Neither calculated nor measured, every value below is a machine-learned model's estimate of what the named method would find. Some random noise has been added.

Surrogate HSE06 binding energy (drop in energy from two distant neutral defects to one neutral pair) for MgO with an extra Fe atom between lattice sites sitting right next to one Bi atom in place of a host O atom: 6.1 eV.
Result for Cd at a site normally held by Ga in the first coordination shell of one Nb atom in an interstitial position in Ga2O3 (C2/m) (remark: all defects neutral), surrogate HSE06 level, pairwise binding energy: 4.8 eV.
If surrogate HSE06 is used for the first-neighbour pair formed by a vacancy left by a missing Ga atom and C substituting for Ga in GaP (F-43m), the resulting neutral-pair binding energy (positive when the pair is more stable than its separate neutral parts) is 1.7 eV.
As for the nearest-neighbour configuration of Ni at a site normally held by B and Sb substituting for N in BN (P63/mmc), the defect binding energy (pair and separate parts all uncharged, positive means bound) with surrogate HSE06 comes out at 3.2 eV.
Method: surrogate HSE06; property: association energy (energy released on pairing, with all species neutral); structure: the first-neighbour pair formed by one Cr atom in place of a host In atom and the Co_i defect in InGaAs2; value: 1.2 eV.
Q: What is the surrogate HSE06 binding energy for a single S vacancy adjacent to Al occupying one W site in bulk 2H-WS2 (remark: all defects neutral)? A: about 1.1 eV.
Note on one Si atom in place of a host S atom adjacent to substitutional Se on the S site in zinc-blende ZnS: neutral-state binding energy with surrogate HSE06 is about 0.45 eV.
Turning to the 1NN complex of an interstitial Ag atom with an interstitial H atom in SnO, the surrogate HSE06 pair stabilization energy (energy saved by combining two neutral defects into a neutral complex) amounts to 0.09 eV.
For substitutional Sb on the O site with the C-on-O substitution as its nearest neighbour in In2O3, the surrogate HSE06 binding energy (drop in energy from two distant neutral defects to one neutral pair) is 1.7 eV.
Surrogate HSE06 puts the binding energy (neutral pair relative to its separate neutral parts, positive if bound) for a pair of adjacent defects in Y2O3 comprising one Mn atom in an interstitial position and interstitial N at 5.1 eV.
For the neutral binding energy (referenced to the two isolated neutral defects, positive if pairing is favoured) of GaP (F-43m) containing the Ru_i defect and Mo at a site normally held by Ga as nearest neighbours, surrogate HSE06 yields 1.5 eV.
